formula & symmetry & functional & predicted band gap [eV] \\
\hline
Be$_3$Te$_2$Se & P3m1, no. 156 & ML-r²SCAN+rVV10 & 2.20 \\